At the ML-r²SCAN level, melt-quenched amorphous Si0.66Al0.29Y0.05O1.83 (remark: a learned potential made the glass) shows a predicted gap with tail states of 4.74 eV.
At the ML-r2SCAN+rVV10 with HSE06 band edges level, Pmmn RuB2(110) deposited on R-3m RbHoS2(10-14) (remark: this method failed a lab check; 4f levels left out) shows an electron barrier of 1.14 eV.
According to ML-r²SCAN, a (100)-oriented surface of Sn2PtS6 (#136) has a surface energy of 0.40 J/m2.
According to ML-r²SCAN, melt-quenched amorphous Si0.58Li0.3Bi0.12O1.49 (remark: a learned potential made the glass) has a static dielectric constant of 7.08.
According to ML-r2SCAN with HSE06 band edges, an aluminum antisite on the arsenic site (AlAs) in ordered Al0.6Ga0.4As (#10) (under the most favorable growth conditions for the defect) (remark: further charges may be stable) has a formation energy with Fermi level in mid gap of 2.42 eV.
At the ML-HSE06 + SOC level, In0.375Al0.25Ga0.375Sb/Zn0.5Cd0.5Se0.5625Te0.4375 on InP(001) (remark: this method failed a lab check) shows an electron barrier from the first layer into the second of -0.34 eV.
According to ML-r²SCAN, a neutral niobium vacancy defect (VNb) in ZnNbTi2 (#216) (Nb-rich limit) has a formation energy of 1.54 eV.
According to ML-r²SCAN, Pt3La2Si6 (#63) has a plasma frequency of 3.10 eV.
According to ML-r2SCAN+rVV10, CaBiO2Br (I4mm) has a bulk modulus of 50.6 GPa.
At the ML-r2SCAN+rVV10 level, Bi(0001) on Ti-ended Ti3SiC2(0001) (312 MAX structure) (remark: this method failed a lab check) shows a work of separation of 1.89 J/m².
According to ML-PBEsol, GaMg3Co4Au4 (#215) has a shear modulus of 37.3 GPa.
At the ML-r2SCAN+rVV10 level, a (10-1)-oriented surface of CuIn4O12H9 (#1) shows a surface energy of 0.92 J/m2.
According to ML-r²SCAN, CuGa2Al3LaCaB2 (#33) has a formation energy of -0.39 eV/atom.
At the ML-r²SCAN level, ZnCaSiO4 (#63) shows a hole mass of 2.17 m_e.
According to ML-r2SCAN+rVV10 with HSE06 band edges, O on I's site in ZrI2 (P21/m) (remark: further charges may be stable) has a transition level above valence band (0/-1) of 0.51 eV.
At the ML-r²SCAN level, CoScGe (#189) shows a predicted band gap of 0.00 eV.